The following values are all machine-learning estimates of the named functional's results, rather than calculations or measurements. Some random noise has been added.

Modelling an overlayer of In(101) on ZrO2(111) (baddeleyite structure) with N at an areal density of 11.5 nm^-2 at the buried interface (remark: not checked against measurements) with ML-predicted r2SCAN, one finds that the work of separation (relaxed, with the impurity staying on whichever surface gives the lower energy) is about 0.2 J/m2.
Using ML-predicted HSE06, we find that the defect-pair binding energy (all species neutral, positive for attraction) for the 1NN complex of the C_i defect with one Sb atom in place of a host Si atom in silicon is 1.2 eV.
In ML-predicted HSE06, the binding energy (drop in energy from two distant neutral defects to one neutral pair) associated with a pair of adjacent defects in Ga2O3 (C2/m) comprising an interstitial N atom and Cu occupying one Ga site is about 2.4 eV.
For the complex formed when a single Ti interstitial joins the dopant-decorated vacancy Te2V in germanium, we find the ML-predicted HSE06 trapping energy (energy released when the neutral cluster binds one more neutral interstitial) to be about 2.1 eV.
At the ML-predicted r2SCAN level, the relaxed separation work (lower of the values for leaving the impurity on the film or on the substrate) for an overlayer of Au(111) on B-type pentoxide-type Nb2O5(111) with 7.9e14 B atoms per square centimetre at the buried interface (remark: not checked against measurements) is 1.14 J/m2.
Result for an interstitial Zr atom located at the Si(001)/BeAu boundary (remark: an idealized interface), ML-predicted r2SCAN level, solute segregation energy (energy with the dopant at its preferred interface site less that with it in the semiconductor): -2.5 eV.
The binding energy (neutral pair relative to its separate neutral parts, positive if bound) obtained with ML-predicted HSE06 for Al at an interstitial site and the Mn_In substitutional defect on neighbouring sites in InP is about 1.0 eV.
